Formula  Symmetry  Method  Result
monoclinic Ag<sub>2</sub>GeTeSe<sub>2</sub>  Cc, No. 9  ML-HSE  estimated electronic band gap 0.9 eV
(112)-oriented orthorhombic GeIrO<sub>3</sub> surface  Pmma, No. 51  ML-GGA-PBEsol  work function φ 5.4 eV